crystal & space group & theory & electron effective mass m* [m0] \\
\hline
Ba6 Hf3 S24 Ti3 Tl4 & R3m & ML-DFT (r2SCAN) & 0.7 \\
Ge1 I6 Sr2 & P-31m & ML-r²SCAN+rVV10 & 0.8 \\
Ca2 O6 Pd1 Zr1 & P2_1/c & ML-DFT (r2SCAN) & 0.7 \\
H6 Ir1 Li1 Zn1 & F-43m & ML-DFT (r2SCAN) & 0.5 \\
Cl4 Cs2 Eu1 & I4/mmm & ML-r²SCAN+rVV10 & 0.5 \\
Cs2 F6 Hg1 Pd1 & Fm-3m & ML-DFT (r2SCAN) & 0.7 \\
Ge1 Mo1 S5 Se1 W1 & P1 & ML-r²SCAN+rVV10 & 0.7 \\
GdAgSe2 & I41md & ML-r²SCAN+rVV10 & 0.3 \\
Be1 Ga2 La2 O7 & P-42_1m & ML-HSE06 with spin-orbit coupling where it matters, over all directions & 0.5 \\
Na2SrMnNb2O8 & P21/c & ML-r²SCAN+U & 1.1 \\
NaSc3Ag2F12 & P21/c & ML-DFT (r2SCAN) & 0.8 \\
Cl6 Na1 Pd1 Rb2 & P-1 & ML-r²SCAN+U+rVV10 & 2.2 \\